crystal	theory	remark	electron barrier [eV]
amorphous Er2Sn2O7 on monolayer WSe2	ML-r2SCAN with hybrid band edges	a learned potential made the glass; this method failed a lab check; 4f levels left out	0.0
a-Sc$_{0.7}$Mg$_{0.3}$O$_{0.82}$N$_{0.35}$/4H-SiC interface	ML-r2SCAN with hybrid band edges	a learned potential made the glass; this method failed a lab check	0.1
a-Ta$_{0.7}$Zr$_{0.3}$O$_{2.35}$/4H-SiC interface	ML-r2SCAN with hybrid band edges	a learned potential made the glass; this method failed a lab check	0.3
a-Ba$_{0.6}$Sc$_{0.4}$O$_{1.2}$/Si interface	ML-r2SCAN with hybrid band edges	a learned potential made the glass; this method failed a lab check	1.3
a-Ta$_{0.9}$Si$_{0.1}$O$_{2.45}$/GaN interface	ML-r2SCAN with hybrid band edges	a learned potential made the glass; this method failed a lab check	1.3
a-Hf$_{0.6}$P$_{0.4}$O$_{2.2}$/1L MoS$_{2}$ interface	ML-r2SCAN with hybrid band edges	a learned potential made the glass; this method failed a lab check	2.5
amorphous Ga0.6Ti0.4O1.7 on InP	ML-r2SCAN with hybrid band edges, after melting in r2SCAN	this method failed a lab check	1.6
a-Mg$_{0.8}$Si$_{0.2}$O$_{1.2}$/4H-SiC interface	ML-r2SCAN with hybrid band edges	a learned potential made the glass; this method failed a lab check	0.7
a-Be$_{0.6}$La$_{0.4}$O$_{1.03}$N$_{0.11}$/GaN interface	ML-r2SCAN with hybrid band edges	a learned potential made the glass; this method failed a lab check	1.8
a-Pr$_{0.6}$P$_{0.4}$O$_{1.9}$/GaN interface	ML-r2SCAN with hybrid band edges	a learned potential made the glass; this method failed a lab check; 4f levels left out	2.9
amorphous Ti2Tm2O7 on GaN	ML-r2SCAN with hybrid band edges	a learned potential made the glass; this method failed a lab check; 4f levels left out	1.0
a-HfO$_{2}$/Ga$_{2}$AsP interface	ML-r2SCAN with hybrid band edges, after melting in r2SCAN	this method failed a lab check	1.7
a-Ca$_{0.9}$Ge$_{0.1}$O$_{1.1}$/InGaAs$_{2}$ interface	ML-r2SCAN with hybrid band edges	a learned potential made the glass; this method failed a lab check	2.2
amorphous Y0.9Lu0.1O1.5 on GaN	ML-r2SCAN with hybrid band edges	a learned potential made the glass; this method failed a lab check	1.3
a-Pb$_{0.8}$Hf$_{0.2}$O$_{2}$/GaN interface	ML-r2SCAN with hybrid band edges	a learned potential made the glass; this method failed a lab check	0.2
a-Si$_{2}$Ta$_{2}$O$_{9}$/1L WS$_{2}$ interface	ML-r2SCAN with hybrid band edges	a learned potential made the glass; this method failed a lab check	1.0
amorphous P0.7Ga0.3O2.2 on GaN	ML-r2SCAN with hybrid band edges	a learned potential made the glass; this method failed a lab check	3.8
a-Ta$_{0.7}$Dy$_{0.3}$S$_{2.2}$/GaN interface	ML-r2SCAN with hybrid band edges	a learned potential made the glass; this method failed a lab check; 4f levels left out	0.9
a-Ti$_{0.9}$Sn$_{0.1}$O$_{2}$/1L MoSe$_{2}$ interface	ML-r2SCAN with hybrid band edges	a learned potential made the glass; this method failed a lab check	0.0
a-Er$_{2}$Ca$_{2}$O$_{5}$/Si$_{3}$Ge interface	ML-r2SCAN with hybrid band edges	a learned potential made the glass; this method failed a lab check; 4f levels left out	1.6
a-GaO$_{1.29}$P$_{0.14}$/InP interface	ML-r2SCAN with hybrid band edges	a learned potential made the glass; this method failed a lab check	0.8
amorphous Y0.6Zn0.4O1.3 on 4H-SiC	ML-r2SCAN with hybrid band edges	a learned potential made the glass; this method failed a lab check	-0.7
a-Pr$_{2}$Zr$_{2}$O$_{7}$/GaN interface	ML-r2SCAN with hybrid band edges	a learned potential made the glass; this method failed a lab check; 4f levels left out	1.6
a-SiSnO$_{4}$/1L WS$_{2}$ interface	ML-r2SCAN with hybrid band edges	a learned potential made the glass; this method failed a lab check	-0.4
a-Si$_{0.6}$Ho$_{0.4}$O$_{1.31}$N$_{0.33}$/1L MoS$_{2}$ interface	ML-r2SCAN with hybrid band edges	a learned potential made the glass; this method failed a lab check; 4f levels left out	2.7
a-Nb$_{0.6}$Zr$_{0.4}$O$_{2.3}$/InP interface	ML-r2SCAN with hybrid band edges	a learned potential made the glass; this method failed a lab check	1.5
a-Sc$_{2}$Si$_{2}$Te$_{7}$/Ge interface	ML-r2SCAN with hybrid band edges	a learned potential made the glass; this method failed a lab check	1.5
amorphous Ga0.8Nb0.2O1.7 on Ge7Sn	ML-r2SCAN with hybrid band edges	a learned potential made the glass; this method failed a lab check	1.5
amorphous Ti0.9P0.1O1.76N0.2 on GaN	ML-r2SCAN with hybrid band edges	a learned potential made the glass; this method failed a lab check	0.6
a-Hf$_{0.9}$Si$_{0.1}$O$_{2}$/1L MoS$_{2}$ interface	ML-r2SCAN with hybrid band edges	a learned potential made the glass; this method failed a lab check	2.4
amorphous Al0.7Y0.3O1.5 on Si	ML-r2SCAN with hybrid band edges	a learned potential made the glass; this method failed a lab check	1.7
amorphous Al2Sr2O5 on monolayer MoTe2	ML-r2SCAN with hybrid band edges	a learned potential made the glass; this method failed a lab check	2.8